Learned estimates of DFT results for real and hypothetical materials (not simulated directly).

ML-r²SCAN+U gives rhombohedral Rh2GaFeO6 (#146) a shear modulus of 89 GPa. ML-r2SCAN meta-GGA gives tetragonal Sn2Au3Li3 (#115) a shear modulus of 19.3 GPa.